# Surrogate-model predictions for known or invented materials (not first-principles results)

compound	space group	theory	result
monoclinic AsAu2SbTe2	P21	ML-hybrid DFT (HSE06)	electronic contribution to the dielectric constant 18
monoclinic CsK2LaO8P2	P21	ML-r2SCAN and HSE06	electronic contribution to the dielectric constant 2.6
NaCl·2H2O	P21/c	ML-hybrid DFT (HSE06)	electronic contribution to the dielectric constant 2.1
monoclinic Ga2O9Rh4	C2/m	ML-r2SCANh	electronic contribution to the dielectric constant 6.2
triclinic GeO4Zn3	P1	ML-DFT (r2SCAN)	ε∞ (r2SCAN) 4.4
rhombohedral MnO24Sb6Ti4	R-3	ML-r2SCAN+U and HSE06	electronic contribution to the dielectric constant 4.1
BaSbO(BO3)	Pnma	ML-DFT (r2SCAN)	electronic contribution to the dielectric constant 3.5
tetragonal BiO8TlW2	I-4	ML-hybrid DFT (HSE06)	electronic contribution to the dielectric constant 4.7
trigonal AlGaNi2S5	P3m1	ML-DFT (r2SCAN)	electronic contribution to the dielectric constant 7.5
LuTaO4	I41/a	ML-DFT (r2SCAN)	electronic contribution to the dielectric constant 4.4
tetragonal MgNiO2	I-42d	ML-DFT (r2SCAN)	ε∞ (r2SCAN) 4.0
monoclinic AlHfO6Ta	P21/m	ML-hybrid DFT (HSE06)	electronic contribution to the dielectric constant 4.1
orthorhombic O6Pa2Zn	Imm2	ML-DFT (r2SCAN)	electronic contribution to the dielectric constant 5.2
trigonal Ag2HfS6Sc2	P-31m	ML-DFT (r2SCAN)	ε∞ (r2SCAN) 8
monoclinic CdS2Zn	P21/c	ML-DFT (r2SCAN)	ε∞ (r2SCAN) 5.5
B2P2O7F2	R-3	ML-r2SCAN and HSE06	electronic contribution to the dielectric constant 2.2
monoclinic Li3NaS2	P21/m	ML-HSE06+D3	electronic contribution to the dielectric constant 3.6
Ba3Sc2WO9	P-3m1	ML-DFT (r2SCAN)	ε∞ (r2SCAN) 4.6
Ra2Ca3Ge2N6	C2/c	ML-DFT (r2SCAN)	ε∞ (r2SCAN) 5.5
monoclinic C2Mg3N6Ti	C2/m	ML-hybrid DFT (HSE06)	electronic contribution to the dielectric constant 5.2
orthorhombic Li6O5PtTl3	Cccm	ML-DFT (r2SCAN)	ε∞ (r2SCAN) 7.9
monoclinic S4TaY	P2/c	ML-DFT (r2SCAN)	ε∞ (r2SCAN) 8
triclinic O4Ra2V	P-1	ML-hybrid DFT (HSE06)	electronic contribution to the dielectric constant 3.8
tetragonal BaCdO6Ti2	I4mm	ML-hybrid DFT (HSE06)	electronic contribution to the dielectric constant 5.0
tetragonal K2O4U	I4/mmm	ML-hybrid DFT (HSE06)	electronic contribution to the dielectric constant 3.2
tetragonal Ba2F2O2Pd	I4/mmm	ML-hybrid DFT (HSE06)	electronic contribution to the dielectric constant 3.8
orthorhombic Ca3Mg3O8W	Cmmm	ML-DFT (r2SCAN)	electronic contribution to the dielectric constant 3.8
rhombohedral BaMgN3Ta	R3	ML-HSE06, on the structure from B3LYP	ion-clamped dielectric constant from the HSE06 hybrid functional 5.4
BeSiN2	C2/c	ML-DFT (r2SCAN)	electronic contribution to the dielectric constant 4.2
triclinic Cu3Ga4O24V6	P1	ML-hybrid DFT (HSE06)	electronic contribution to the dielectric constant 4.0
Mn4AsPO8F2	P-6m2	ML-hybrid DFT (HSE06)	electronic contribution to the dielectric constant 2.9
monoclinic BGaS3	Cc	ML-hybrid DFT (HSE06)	electronic contribution to the dielectric constant 5.5